Machine-learning estimates, not calculations

Within ML-r²SCAN+rVV10, the interface between titanium aluminide (101) and magnesium tungstate (−111) (remark: this method failed a lab check: a work of adhesion's change between two substrates) is found to have an interfacial work of separation of 1.61 J m⁻².
Within ML-r²SCAN+rVV10, a Ge2As2Te5(0001)/NaHoS2(0001) stack is found to have an interfacial work of separation of 0.32 J m⁻².
a holmium monotelluride (100)/lithium phosphide (10-10) stack was studied in ML-r²SCAN+rVV10 (remark: this method failed a lab check: work of separation), where its interfacial work of separation equals 0.65 J m⁻².
P-3m1 PtTe2(0001) on I4/mcm CuAl2(110) was studied in ML-r²SCAN+rVV10, where its interfacial work of separation equals 0.86 J m⁻².
Within ML-r²SCAN+rVV10, a titanium disilicide (111) [Fddd]/lead selenide (111) stack (remark: this method failed a lab check: work of separation) is found to have an interfacial work of separation of 0.67 J m⁻².
Within ML-r²SCAN+rVV10, a scandium arsenide (100)/AlInP2(001) [zincblende (100)] stack (remark: this method failed a lab check: work of separation) is found to have an interfacial work of separation of 1.37 J m⁻².
a hexagonal niobium nitride (10-11)/osmium diphosphide (001) stack was studied in ML-r²SCAN+rVV10 (remark: this method failed a lab check: work of separation), where its interfacial work of separation equals 3.58 J m⁻².
Fdd2 Sr3As4(110) on Fm-3m Li2S(110) was studied in ML-r²SCAN+rVV10, where its interfacial work of separation equals 0.62 J m⁻².
Within ML-r²SCAN+rVV10, a trinickel diselenide (10-11)/rubidium germanium iodide (100) stack (remark: this method failed a lab check: work of separation) is found to have an interfacial work of separation of 0.38 J m⁻².
a nickel(111)/TiTc(100) stack was studied in ML-r²SCAN+rVV10, where its interfacial work of separation equals 4.59 J m⁻².
Within ML-r²SCAN+rVV10, a Co2AlSi2(0001)/YbIn(111) stack is found to have an interfacial work of separation of 2.48 J m⁻².
Within ML-r²SCAN+rVV10, a ScNi2(111)/iron(100) stack is found to have an interfacial work of separation of 3.8 J m⁻².